ML-r2SCAN+rVV10 gives Mo(110) on WSi-ended W5Si3(110) (W5Si3 structure) (remark: this method failed a lab check) a work of separation W_sep of 5.05 J m⁻².
ML-r2SCAN+rVV10 predicts that lead (001) bonded to sodium tantalate (010) (orthorhombic perovskite structure) (remark: this method failed a lab check) has a work of separation W_sep of 0.33 J m⁻².
ML-r2SCAN+rVV10 gives tin (100) bonded to cuprous oxide (111) (cuprite structure) (remark: this method failed a lab check) a work of separation W_sep of 1.18 J m⁻².
ML-r2SCAN+rVV10 gives niobium (110) bonded to tin dioxide (110) (rutile structure) (remark: this method failed a lab check) a work of separation W_sep of 3.32 J m⁻².
ML-r2SCAN+rVV10 predicts that CuZn(110) on PtCoO2(11−20) (delafossite structure) (remark: this method failed a lab check) has a work of separation W_sep of 2.31 J m⁻².
ML-r2SCAN+rVV10 gives silver (001) bonded to lithium aluminate (100) (γ-LiAlO2 structure) (remark: this method failed a lab check) a work of separation W_sep of 0.50 J m⁻².
ML-r2SCAN+rVV10 gives CuAu(101) on IrSi(010) (MnP structure) (remark: this method failed a lab check) a work of separation W_sep of 2.94 J m⁻².
ML-r2SCAN+rVV10 gives Pd(001) on Mo2N(100) (anti-anatase structure) (remark: this method failed a lab check) a work of separation W_sep of 3.79 J m⁻².